# Values estimated by a neural network for materials that may not exist

Formula & Functional & Remark & Valence-band edge of the first layer above that of the second layer [eV] \\
\hline
interface of AlAs1−xPx (x = 0.75) with ZnxCd1−xSe (x = 0.8125), (001) orientation, at the in-plane lattice constant of GaAs & ML-HSE06+SOC & this method failed a lab check & 0.14 \\
interface of Cd0.9375Mg0.0625S0.5Te0.5 with GaSb, (001) orientation, at the in-plane lattice constant of In0.1875Al0.8125Sb & ML-HSE06+SOC & this method failed a lab check & -1.17 \\
interface of GaAs with GaP1−xSbx (x = 0.1875), (001) orientation, at the in-plane lattice constant of AlAs0.875Sb0.125 & ML-HSE06+SOC & this method failed a lab check & -0.02 \\
In0.75Al0.0625Ga0.1875P/In0.5625Al0.4375As0.625P0.375 on GaAs(001) & ML-HSE06+SOC & this method failed a lab check & -0.17 \\
Al0.875Ga0.125As/In0.8125Al0.1875P on GaAs(110) & ML-HSE06+SOC & this method failed a lab check & -0.06 \\
In0.25Al0.5625Ga0.1875As/In0.25Al0.75As on GaAs(001) & ML-HSE06+SOC & this method failed a lab check & 0.10 \\
AlAs0.8125Sb0.1875/GaAs0.4375Sb0.5625 on InP(001) & ML-HSE06+SOC & this method failed a lab check & -0.70 \\
interface of AlxGa1−xSb (x = 0.75) with Hg0.6875Mg0.3125S0.375Se0.625, (110) orientation, at the in-plane lattice constant of GaSb & ML-HSE06+SOC & this method failed a lab check & 1.03 \\